Machine-learning estimates, not calculations

crystal, functional, work of separation [J/m²]
I41/amd TbVO4(100) on F-43m CdTe(110), surrogate r2SCAN+rVV10, 0.49
cubic yttrium dihydride (110) on 3C-Ag(111), surrogate r2SCAN+rVV10, 1.66
hexagonal nickel arsenide (10-10) on tetragonal tin(100), surrogate r2SCAN+rVV10, 1.32
I4/mmm TiAl3(112) on P63/mcm Hf5Si3(10-10), surrogate r2SCAN+rVV10, 3.58
orthorhombic silver copper sulfide (001) on cubic thorium dioxide (111), surrogate r2SCAN+rVV10, 0.94
anti-K2NiF4-type Ca4P2O(101) on monoclinic zinc metasilicate (100), surrogate r2SCAN+rVV10, 1.88
orthorhombic silver metagermanate (001) on cubic barium sulfide (100), surrogate r2SCAN+rVV10, 1.22
Pm-3m NbO(100) on Ccce AuSn4(110), surrogate r2SCAN+rVV10, 2.27